Estimated by a model fitted to DFT

IGZO [No. 10], chromium interstitial adjacent to a substitutional titanium impurity at the zinc site, chemically ordered alloy by ML-predicted HSE06 (remark: shallow levels aren't counted) => ε(+5/+4) − Ev 0.8 eV
diamond-cubic germanium [No. 227], magnesium substitutional adjacent to an arsenic substitutional by estimated HSE06 => binding energy Eb (As(Ge)• + Mg(Ge)′′ ⇌ (As(Ge)-Mg(Ge))′, energy cost of separating the pair) 1.02 eV
rutile GeO2 [P42/mnm], Br on O's site next to S on O's site by surrogate HSE06 (remark: shallow levels aren't counted) => ε(+3/+1) − Ev 0.66 eV
cubic gallium(III) arsenide, potassium interstitial adjacent to a substitutional tellurium impurity at the arsenic site by estimated HSE06 (remark: shallow levels aren't counted) => ε(+2/0) − Ev 1.29 eV
Si3N4 [P63/m], Zn migration by the interstitial mechanism, β-phase, charge +2 by ML-estimated HSE06 => migration barrier 0.1 eV
4H-silicon carbide, migration of the iodine interstitial, +1 charge state by ML-HSE06 => migration barrier 1.91 eV
2H-aluminum nitride, chromium interstitial adjacent to a substitutional gallium impurity at the aluminum site by ML-HSE06 => binding energy Eb (Ga(Al)× + Crᵢ′ ⇌ (Ga(Al)-Crᵢ)′, energy cost of separating the pair) 0.34 eV
carbon [No. 227], iron interstitial adjacent to a nitrogen substitutional by estimated HSE06 => binding energy Eb (Fermi level at the valence band maximum, energy cost of separating the pair) -1 eV
bixbyite scandia, substitutional nitrogen impurity at the oxygen site adjacent to a substitutional carbon impurity at the scandium site by ML-predicted HSE06 => binding energy Eb (Fermi level in the middle of the gap, energy cost of separating the pair) 1.75 eV
wurtzite BeO [P63mc], Mg on Be's site next to interstitial Cu by ML-predicted HSE06 => binding energy Eb (Mg(Be)× + Cuᵢ′ ⇌ (Mg(Be)-Cuᵢ)′, energy cost of separating the pair) 1.07 eV
gallium antimonide-I, substitutional tellurium impurity at the antimony site adjacent to a substitutional magnesium impurity at the gallium site by ML-predicted HSE06 => binding energy Eb (Fermi level at the conduction band minimum, energy cost of separating the pair) 0.53 eV
alpha-quartz silicon dioxide [No. 154], substitutional zinc impurity at the silicon site adjacent to a substitutional aluminum impurity at the silicon site by ML-HSE06 => binding energy Eb (Fermi level at the conduction band minimum, energy cost of separating the pair) -2.07 eV
β-Ga2O3 [C2/m], C on O's site next to interstitial Cr by ML-estimated HSE06 => binding energy Eb (neutral defects, energy cost of separating the pair) 2.06 eV
zinc blende indium(III) phosphide, indium-vacancy-assisted migration of indium-site manganese, -2 charge state by surrogate r²SCAN => migration barrier 1.88 eV
monoclinic zirconium dioxide, substitutional silicon impurity at the zirconium site adjacent to a substitutional sodium impurity at the zirconium site by ML-predicted HSE06 (remark: shallow levels aren't counted) => Ec − ε(-1/-3) 3.38 eV
wurtzite ZnO [P63mc], Fe on Zn's site next to interstitial N by ML-HSE06 (remark: shallow levels aren't counted) => ε(+1/0) − Ev 1.37 eV
wurtzite gallium(III) nitride [No. 186], oxygen interstitial adjacent to a substitutional sulfur impurity at the nitrogen site by ML-predicted HSE06 => binding energy Eb (Fermi level in the middle of the gap, energy cost of separating the pair) -0.02 eV
diamond cubic silicon, chlorine interstitial adjacent to a palladium substitutional by surrogate HSE06 (remark: shallow levels aren't counted) => ε(0/-1) − Ev 0.98 eV
CuAu-I ordered In₀.₅Ga₀.₅As [No. 115], substitutional silicon impurity at the gallium site adjacent to a substitutional selenium impurity at the arsenic site, chemically ordered alloy by ML-HSE06 => binding energy Eb (Fermi level at the conduction band minimum, energy cost of separating the pair) -0.44 eV
bulk 2H-tungsten disulphide, migration of the arsenic interstitial, +3 charge state by estimated r²SCAN => migration barrier 1.43 eV
zinc blende aluminum arsenide, migration of the copper interstitial, neutral by estimated r²SCAN => migration barrier 0.4 eV
zircon-type hafnium orthosilicate, carbon interstitial adjacent to a substitutional germanium impurity at the silicon site by ML-HSE06 (remark: shallow levels aren't counted) => Ec − ε(-1/-2) 2.6 eV
ZrSiO4 [I41/amd], B on Zr's site next to W on Zr's site by ML-estimated HSE06 => binding energy Eb (B(Zr)′ + W(Zr)× ⇌ (B(Zr)-W(Zr))′, energy cost of separating the pair) 0.28 eV
cubic boron nitride, substitutional magnesium impurity at the boron site adjacent to a substitutional potassium impurity at the boron site by ML-estimated HSE06 => binding energy Eb (K(B)• + Mg(B)′ ⇌ (K(B)-Mg(B))×, energy cost of separating the pair) 1.77 eV